HfNiSn (hafnium nickel stannide) in F-43m by ML-r²SCAN+rVV10 → predicted band gap 0.49 eV